Task: estimate the ML-r2SCAN meta-GGA result for FeScGaIrO₆ (P3m1, No. 156).
Answer: average electron effective mass 11.2 m_e

Q: What does ML-r2SCAN+rVV10 give for TlRb₃K₂As₂ (P3m1, No. 156)?
A: The average electron effective mass is 0.33 m_e.

Task: estimate the ML-r2SCAN meta-GGA result for Sc₂UIn₂BiS₁₀ (C2, No. 5).
Answer: average electron effective mass 7.1 m_e

Q: What does ML-r2SCAN meta-GGA give for CdZrPuO₆ (P3̄1c, No. 163)?
A: The average electron effective mass is 14.0 m_e.

Task: estimate the ML-r2SCAN+rVV10 result for C₈H₁₈Cl₂Ag₂S₂ (P2₁/c, No. 14).
Answer: average electron effective mass 1.59 m_e

Q: What does ML-r2SCAN+rVV10 give for N₁₂H₁₈ClIrO (P1̄, No. 2)?
A: The average electron effective mass is 7.4 m_e.

Q: What does ML-r2SCAN meta-GGA give for LiLuTi₂O₆ (R3, No. 146)?
A: The average electron effective mass is 6.0 m_e.

Q: What does ML-r2SCAN meta-GGA give for GdZr₆TaO₁₆ (P4₃2₁2, No. 96)?
A: The average electron effective mass is 6.0 m_e.